ML-r2SCAN+rVV10 with HSE06 band edges gives Pd(001) on top of Mg-ended KMgF₃(001) a Schottky barrier to the conduction band of 5.1 eV.
ML-r2SCAN+rVV10 with HSE06 band edges predicts that Y(0001) on top of MgTiO₃(10−14) has a Schottky barrier to the conduction band of 0.7 eV.
ML-r2SCAN+rVV10 with HSE06 band edges predicts that Sn(100) on top of YF₃(001) has a Schottky barrier to the conduction band of 4.4 eV.
ML-r2SCAN+rVV10 with HSE06 band edges gives Bi(0001) on top of corundum-type In₂O₃(0001) a Schottky barrier to the conduction band of 0.0 eV.
ML-r2SCAN+rVV10 with HSE06 band edges predicts that Ag(111) on CeO2(111) (fluorite structure) has a Schottky barrier to the conduction band of 0.8 eV.
ML-r2SCAN+rVV10 with HSE06 band edges gives Mo(110) on top of Sr-ended SrHfO₃(101) a Schottky barrier to the conduction band of 1.8 eV.
ML-r2SCAN+rVV10 with HSE06 band edges gives Pb(111) on top of SnO₂(110) a Schottky barrier to the conduction band of -0.5 eV.
ML-r2SCAN+rVV10 with HSE06 band edges predicts that Zn(0001) on SnO2(100) (rutile structure) has a Schottky barrier to the conduction band of -0.6 eV.
ML-r2SCAN+rVV10 with HSE06 band edges gives Os(0001) on top of CaCO₃(10−14) a Schottky barrier to the conduction band of 3.9 eV.
ML-r2SCAN+rVV10 with HSE06 band edges gives CuAu(101) on top of corundum-type Ga₂O₃(0001) a Schottky barrier to the conduction band of 2.0 eV.
ML-r2SCAN+rVV10 with HSE06 band edges gives Cd(0001) on top of BaF₂(110) a Schottky barrier to the conduction band of 3.5 eV.
ML-r2SCAN+rVV10 with HSE06 band edges gives Sb(0001) on Li3PO4(010) (lithiophosphate structure) a Schottky barrier to the conduction band of 5.0 eV.
ML-r2SCAN+rVV10 with HSE06 band edges predicts that Ni(111) on top of Nb₂O₅(100) has a Schottky barrier to the conduction band of 0.5 eV.
ML-r2SCAN+rVV10 with HSE06 band edges gives Sn(100) on top of Bi₂O₃(−101) a Schottky barrier to the conduction band of 1.3 eV.
ML-r2SCAN+rVV10 with HSE06 band edges predicts that V(110) on CaWO4(112) (scheelite structure) has a Schottky barrier to the conduction band of 1.1 eV.
ML-r2SCAN+rVV10 with HSE06 band edges gives Cd(0001) on top of LaOBr(001) a Schottky barrier to the conduction band of 1.2 eV.